- hexagonal scandium diboride (11$\bar{2}$0) on top of cubic boron nitride (110): ML-r2SCAN+rVV10 with HSE06 band edges (remark: this method failed a lab check) Φ$_{Bn}$ 2.8 eV
- strontium magnesium titanium nitride (SrMgTi$_{5}$N$_{8}$) [Cc], Ge at the Mg position: ML-DFT-HSE06 (remark: further charges may be stable) E(+/0) - E$_{VBM}$ 2.1 eV
- As$_{3}$Si$_{2}$Sn [C2/m]: ML-r2SCAN+rVV10 compression modulus 32 GPa
- sodium zinc chromium sulfide (NaZnCr$_{4}$S$_{8}$) [F$\bar{4}$3m], (331) surface: ML-DFT-r2SCAN vacuum work function 5.1 eV
- lithium barium yttrium selenide (LiBaYSe$_{3}$) [Cmcm], (101) surface: ML-r2SCAN+rVV10 valence band maximum below the vacuum level 5.0 eV
- rhombohedral LaCuO$_{2}$ (01$\bar{1}$2) covered by rhombohedral silver indium oxide (01$\bar{1}$2): ML-r2SCAN+rVV10 (remark: this method failed a lab check) work of separation W$_{sep}$ 1.1 J/m2
- bismuth magnesium molybdenum fluoride (BiMg$_{3}$Mo$_{8}$F$_{48}$) [P1]: ML-r2SCAN+U+rVV10 compression modulus 20 GPa
- junction between gallium arsenide and Al$_{0.25}$Ga$_{0.75}$As$_{0.625}$Sb$_{0.375}$, strained to Zn$_{0.6875}$Cd$_{0.3125}$Se (001): ML-HSE06 + spin-orbit coupling (remark: this method failed a lab check) conduction-band offset (Al$_{0.25}$Ga$_{0.75}$As$_{0.625}$Sb$_{0.375}$ minus GaAs) 0.4 eV
- strontium zirconium tantalum oxide (Sr$_{7}$ZrTa$_{16}$O$_{48}$) [P1]: ML-DFT-PBEsol estimated E$_{gap}$ 0.6 eV
- Ba$_{12}$CoFe$_{3}$La$_{4}$Sn$_{8}$ [P2$_{1}$/m]: ML-DFT-r2SCAN G-modulus 15 GPa
- junction between sodium antimonate and KSb$_{0.75}$Ta$_{0.25}$O$_{3}$, strained to PbTiO$_{3}$ (001): an ML model of a dielectric-dependent hybrid + spin-orbit coupling (remark: this method failed a lab check) conduction-band offset (KTa$_{0.25}$Sb$_{0.75}$O$_{3}$ minus NaSbO$_{3}$) 0.4 eV
- CrCoIr2 [Pmm2]: ML-DFT-HSE06 estimated E$_{gap}$ 0.0 eV
- As$_{2}$Au$_{6}$Cr$_{3}$O$_{18}$Pt [P2$_{1}$/m]: ML-DFT-HSE06 estimated E$_{gap}$ 1.3 eV
- potassium gallium ruthenium oxide (K$_{4}$GaRuO$_{8}$) [Cmmm]: ML-DFT-r2SCAN effective mass of holes 8 m_e
- lanthanum bismuth sulfide (La$_{2}$BiS$_{3}$) [P$\bar{3}$m1]: ML-r2SCAN+rVV10 compression modulus 48 GPa
- AgHg2AlTe4 [I-42m], Ni on Al's site: ML-r2SCAN+rVV10 with HSE06 band edges (remark: further charges may be stable) E(0/-) - E$_{VBM}$ 0.4 eV
- K$_{2}$MnO$_{12}$P$_{4}$ [Cc]: ML-DFT-HSE06 estimated E$_{gap}$ 5.6 eV
- junction between potassium niobate and SrTi$_{0.25}$Zr$_{0.75}$O$_{3}$, strained to Sr$_{0.5}$Pb$_{0.5}$SnO$_{3}$ (001): an ML model of a dielectric-dependent hybrid + spin-orbit coupling (remark: this method failed a lab check) valence-band offset (KNbO$_{3}$ minus SrZr$_{0.75}$Ti$_{0.25}$O$_{3}$) 0.5 eV
- BrI$_{2}$OPa(20$\bar{1}$) surface [C2/m]: ML-r2SCAN+rVV10 surface formation energy 0.1 J/m2
- ordered Mg$_{0.5}$Zn$_{0.5}$Se [P3m1], Zn antisite on the Se site, growth conditions most conducive to defect formation: ML-r2SCAN+rVV10 with HSE06 band edges (remark: further charges may be stable) ΔH$_{f}$ (E$_{F}$ = E$_{VBM}$ + E$_{g}$/2) 2.5 eV
- GaSiTe$_{3}$ [P$\bar{3}$1m], neutral Te vacancy defect, Te-rich limit: ML-r2SCAN+rVV10 defect formation energy 1.3 eV
- radium magnesium beryllium selenide (Ra$_{3}$MgBeSe$_{5}$) [P1]: ML-DFT-r2SCAN isotopically pure average lattice thermal conductivity at room temperature (r2SCAN, BTE) 0.8 W m-1 K-1
- Ra2As2O7 [C2/m], (110) surface, from the bulk band edges: ML-DFT-r2SCAN valence band maximum below the vacuum level 5.8 eV
- Hg$_{2}$Ni$_{3}$O$_{8}$Te [R3m]: ML-DFT-HSE06 estimated E$_{gap}$ 1.2 eV